CaSnO₃(001) (orthorhombic perovskite structure)–Os(0001) interface by ML-r2SCAN+rVV10 with HSE06 band edges => Φ_Bn 0.88 eV
P63/mmc BN(0001) on Cmcm InI(111), fit 2 by ML-r2SCAN+rVV10 with HSE06 band edges => E_v(film) - E_v(substrate) -2.06 eV
Mo₂O₂(PO₄)(P₂O₇) (space group P-1, No. 2) by ML-hybrid DFT (HSE06) => estimated bandgap 1.69 eV
ZnV₃O(PO₄)₃ (space group P-3m1, No. 164), at T = 300 K by ML-r2SCAN+U => lattice contribution to thermal conductivity in the isotopically pure limit 2.53 W m⁻¹ K⁻¹
InAlN (In content 25%)–In₀.₀₆₂₅Al₀.₂₅Ga₀.₆₈₇₅N heterointerface, pseudomorphic on AlN(0001) by ML-HSE06 + SOC (remark: this method failed a lab check) => E_v(first layer) - E_v(second layer) -0.08 eV
Pb₃ZrTi₂O₉ (space group Pmm2, No. 25) by ML-r2SCAN+U (remark: without LO-TO splitting) => maximum zone-center phonon frequency (no LO-TO splitting) 775 cm^-1
YCu₂GaSi (space group I4mm, No. 107), (112) surface by ML-DFT (r2SCAN) => work function Φ 4.31 eV
tetragonal SrO₂(001) deposited on orthorhombic Zn₂PN₃(100) by ML-r2SCAN+rVV10 (remark: this method failed a lab check) => work of separation (WoS) 0.74 J/m2
β-(Al₀.₇₅Ga₀.₂₅)₂O₃–β-Al₀.₅In₀.₅GaO₃ heterointerface, pseudomorphic on β-Al₀.₅Ga₁.₅O₃(010) by an ML model of a dielectric-dependent hybrid + SOC (remark: this method failed a lab check) => E_v(first layer) - E_v(second layer) -0.39 eV
WB(112) (α-MoB structure)–Cu(001) interface by ML-r2SCAN+rVV10 (remark: this method failed a lab check) => interfacial cleavage energy 3.58 J/m2
Na₃Sr₂GaAs₂Te₂ (space group Ibam, No. 72) by ML-r2SCAN+rVV10 => estimated bandgap 1.42 eV
wadeite-type K₂TiSi₃O₉, manganese replacing titanium by ML-hybrid DFT (HSE06) (remark: further charges may be stable) => E(0/−) - E_VBM 2.71 eV